Rough figures, taken from calculations and perturbed at random

## ordered crystalline IGZO, B diffusing interstitially, charge state +3
approximate hybrid DFT (HSE06) results
migration barrier (along [0 1 0]): 1.21 eV

## monoclinic hafnium oxide (space group P2_1/c), V(Hf)-H(i) associate
approximate hybrid DFT (HSE06) results
remark: the host may rearrange around v_Hf–H_i(-5); v_Hf–H_i(-5) may not be converged; v_Hf(-4) may not be converged
binding energy (positive if they attract) (v_Hf(-4) + H_i(-1) → v_Hf–H_i(-5)): 0.08 eV

## HfZrO4 (space group Pc), Mg on Hf's site next to Si on Hf's site, an ordered alloy
approximate hybrid DFT (HSE06) results
remark: the host may rearrange around Mg_Hf–Si_Hf(+1); a lower state of Mg_Hf–Si_Hf(+1) may be missing; the host may rearrange around Mg_Hf–Si_Hf(0)
transition level above valence band (+1/0): 0.15 eV

## wurtzite GaN (space group P63mc), Be on Ga's site next to Fe on Ga's site
approximate hybrid DFT (HSE06) results
binding energy (positive if they attract) (Be_Ga(-1) + Fe_Ga(0) → Be_Ga–Fe_Ga(-1)): -0.01 eV

## Y3Al5O12 (space group Ia-3d), Ru migration by the interstitial mechanism, garnet, charge +1, unpaired electrons: 1
approximate DFT (r2SCAN) results
migration barrier (along [1 1 1]): 1.07 eV

## sapphire (alumina), Ga(Al)-Mg(Al) associate
approximate hybrid DFT (HSE06) results
binding energy (positive if they attract) (Fermi level at the valence band's top): -0.09 eV

## Si (silicon), B(Si)-N(Si) associate
approximate hybrid DFT (HSE06) results
binding energy (positive if they attract) (Fermi level at mid-gap): 0.67 eV

## β-Ga2O3 (space group C2/m), Hf on Ga's site next to Hf on Ga's site
approximate hybrid DFT (HSE06) results
binding energy (positive if they attract) (Fermi level at the host's own trapped hole's level): -0.17 eV